* CdP2(110)/CuGaSe2(101) heterojunction: ML-r²SCAN+rVV10 with HSE06 band edges conduction offset (film less substrate) 0.70 eV
* InS(100)/InP(110) heterojunction: ML-r²SCAN+rVV10 with HSE06 band edges conduction offset (film less substrate) -0.47 eV
* Ba3As2O8(01-12)/InTaO4(010) heterojunction: ML-r²SCAN+rVV10 with HSE06 band edges conduction offset (film less substrate) 0.64 eV
* Cmcm YBO3(100) on Fm-3m BaTe(100): ML-r²SCAN+rVV10 with HSE06 band edges conduction offset (film less substrate) 2.18 eV
* YAlO3(001)/MgGeP2(110) heterojunction: ML-r²SCAN+rVV10 with HSE06 band edges conduction offset (film less substrate) 2.26 eV
* cubic C(111)/ScNiSb(110) heterojunction: ML-r²SCAN+rVV10 with HSE06 band edges conduction offset (film less substrate) 3.87 eV
* cubic GeTe(100)/InAs(111)A heterojunction: ML-r²SCAN+rVV10 with HSE06 band edges conduction offset (film less substrate) 0.59 eV
* NdScO3(001)/GeS(001) heterojunction: ML-r²SCAN+rVV10 with HSE06 band edges (remark: 4f levels left out) conduction offset (film less substrate) 2.01 eV